Estimates for ideal, clean interfaces

| formula | method | ideal work of separation (W_sep) [J/m2] |
|---|---|---|
| orthorhombic W2C (010)/hexagonal Nb3S4 (10-10) interface | estimated r2SCAN+rVV10 | 2.61 |